| Formula | Symmetry | Functional | Ratio of bulk to shear moduli (K/G) |
|---|---|---|---|
| intermetallic BaSr6Mn | C2/c, monoclinic | ML-r2SCAN | 1.81 |
| Rb4Ca3La3Ag3Te7Se4 | Cmcm, orthorhombic | ML-r2SCAN+rVV10 | 1.76 |
| intermetallic Ti2MnPt | P4/mmm, tetragonal | ML-r2SCAN | 2.31 |
| CsYSiS4 | P21 | ML-r2SCAN | 1.70 |
| Y4TiMn3Si6Ir3 | I-4m2 | ML-r2SCAN | 1.70 |
| Mg5ZrIn4PtRh2 | Immm | ML-r2SCAN | 2.36 |
| ZnC2Te2O6F6 | R-3, rhombohedral | ML-r2SCAN+rVV10 | 1.65 |
| intermetallic Hf3ZrTi2Pt6 | P4/mmm, tetragonal | ML-r2SCAN | 3.01 |
| CaZnV(Sc2O7)2 | P1, triclinic | ML-r2SCAN+U | 2.69 |
| Hf6Al3Cu4O11 | Cmmm | ML-r2SCAN | 2.09 |
| intermetallic Mg2Os | I41/amd, tetragonal | ML-r2SCAN | 1.79 |
| CuSi2PRhAu6 | Cmce | ML-r2SCAN | 4.70 |
| Bi2Ge2S7 | C2/m, monoclinic | ML-r2SCAN | 2.06 |
| Sr2Ir3PdAg4 | P-4m2 | ML-r2SCAN | 3.24 |
| intermetallic YRh2Al5 | Immm, orthorhombic | ML-r2SCAN | 2.77 |
| Hf2Ge2Sb3Se4 | P-4m2, tetragonal | ML-r2SCAN+rVV10 | 1.65 |
| intermetallic AgYRh2In4 | R-3m, rhombohedral | ML-r2SCAN | 3.32 |
| TiNb3Rh4 | P4/mmm | ML-r2SCAN | 2.90 |
| intermetallic Mg2ZrRh4 | Immm, orthorhombic | ML-r2SCAN | 2.50 |
| BaBiBSe4 | P21/m, monoclinic | ML-r2SCAN+rVV10 | 2.19 |
| La2Ga3Cu9Sn4Pd | P4/nmm, tetragonal | ML-r2SCAN | 2.47 |
| La6ZnGe2S14 | P3 | ML-r2SCAN | 2.00 |
| V5RhSi2 (vanadium rhodium silicide) | P-4m2, tetragonal | ML-r2SCAN | 1.76 |
| Ga9O26 | P2/c | ML-r2SCAN+U | 2.38 |
| BaSb2Br2F22 | R3m, rhombohedral | ML-r2SCAN+rVV10 | 2.54 |
| Mg2Se (magnesium selenide) | I4/mmm, tetragonal | ML-r2SCAN | 1.80 |
| Li2CuAg3Te4 (lithium copper silver telluride) | P21, monoclinic | ML-r2SCAN | 4.07 |
| intermetallic Ba2InSn6 | Immm, orthorhombic | ML-r2SCAN | 2.37 |
| intermetallic Sm2PdPt3Ga2 | P3m1, trigonal | ML-r2SCAN | 2.94 |
| K2Al2Bi2O7 (potassium aluminum bismuth oxide) | P-3m1, trigonal | ML-r2SCAN | 1.98 |
| Hf2Au2N (hafnium gold nitride) | P-3m1, trigonal | ML-r2SCAN | 3.10 |
| Zn2Pt9Ge (zinc platinum germanide) | P4/mmm, tetragonal | ML-r2SCAN | 3.13 |